Estimated by a model fitted to DFT

Q: What does ML-r2SCAN+rVV10 give for the hexagonal Zr5Si3 (10-10)/WC-type MoP (10-10) interface?
A: The work of separation is 3.93 J/m².